ML-HSE06 hybrid DFT gives MgSb$_2$Te$_4$ (space group C2/m, no. 12) a high-frequency dielectric constant of 15.

ML-HSE06 hybrid DFT predicts that MnSiSn$_2$O$_8$ (space group P$\bar{1}$, no. 2) has a high-frequency dielectric constant of 4.8.

ML-r²SCAN+U and HSE06 predicts that YBi2SbO6 (space group Cm) has a high-frequency dielectric constant of 5.1.

ML-HSE06 hybrid DFT predicts that La$_2$WS$_6$ (space group P2$_1$2$_1$2$_1$, no. 19) has a high-frequency dielectric constant of 8.

ML-HSE06 hybrid DFT predicts that NbTaCs2H8O10 (space group Cc, No. 9) has a high-frequency dielectric constant of 2.7.

ML-r2SCAN meta-GGA predicts that MgGa$_2$TiO$_6$ (space group Pna2$_1$, no. 33) has a high-frequency dielectric constant of 4.2.

ML-r2SCAN meta-GGA predicts that Cu$_2$YInO$_4$ (space group P$\bar{3}$m1, no. 164) has a high-frequency dielectric constant of 4.9.

ML-HSE06 hybrid DFT gives Ra$_2$P$_2$S$_6$ (space group R$\bar{3}$m, no. 166) a high-frequency dielectric constant of 4.6.

ML-r2SCAN meta-GGA gives Be$_2$Cd$_3$TeS$_4$ (space group I$\bar{4}$m2, no. 119) an ε$_{elec}$ from r2SCAN of 5.9.

ML-r²SCAN and PBEsol predicts that GdTa3O9 (space group C2/m) has a high-frequency dielectric constant of 5.6.

ML-HSE06 hybrid DFT predicts that Sn16TeS31 (space group R3m) has a high-frequency dielectric constant of 6.6.

ML-r2SCAN meta-GGA gives ordered Hf$_{0.5}$Ti$_{0.5}$CoBi (space group P3, no. 143) a high-frequency dielectric constant of 22.

ML-r²SCAN and r²SCAN+rVV10 predicts that K$_2$BaMgSb$_2$ (space group Pmc2$_1$, no. 26) has a high-frequency dielectric constant of 7.5.

ML-HSE06 hybrid DFT gives Cs3InBiRh (space group Ibam) a high-frequency dielectric constant of 7.9.

ML-r2SCAN meta-GGA gives Al2CrO6 (space group Cc) a high-frequency dielectric constant of 3.5.

ML-r2SCAN meta-GGA predicts that SrPaMoO6 (space group P-31c) has a high-frequency dielectric constant of 4.8.